Estimates from a network trained on simulations for possibly hypothetical materials:

compound; space group; system; theory; antisite pair formation energy (nearby sites) [eV]
GeS2; P2_1/c, no. 14; paired S-on-Ge and Ge-on-S antisites, charge: 0; ML-r2SCAN+rVV10; 4.3